Surrogate-model predictions

ML-r²SCAN+rVV10 predicts that the WC(11-20) [P-6m2]/Cd(10-10) [P63/mmc] interface has a work of separation of 2.3 J/m².
ML-r²SCAN+rVV10 predicts that the Co(111) [Fm-3m]/P(010) [Cmce] interface (remark: this method failed a lab check: work of separation) has a work of separation of 2.7 J/m².
ML-r²SCAN+rVV10 predicts that Pm-3n W(110) on Pnma Co2Si(001) has a work of separation of 5.2 J/m².
ML-r²SCAN+rVV10 predicts that the AlInAs2(001) [P-4m2] [zincblende (100)]/BaTiO3(100) [P4mm] interface has a work of separation of 1.2 J/m².
ML-r²SCAN+rVV10 gives the YCu5(0001) [P6/mmm]/MgSiAs2(001) [I-42d] interface (remark: this method failed a lab check: work of separation) a work of separation of 2.1 J/m².
ML-r²SCAN+rVV10 gives the Ti2C(100) [Fd-3m]/ZnSnAs2(100) [I-42d] interface (remark: this method failed a lab check: work of separation) a work of separation of 2.3 J/m².
ML-r²SCAN+rVV10 gives the KLaTe2(0001) [R-3m]/In4Sn3O12(001) [P-1] interface a work of separation of 0.7 J/m².
ML-r²SCAN+rVV10 predicts that Pm-3m YPt3(100) on Pnma PtSi(011) has a work of separation of 3.9 J/m².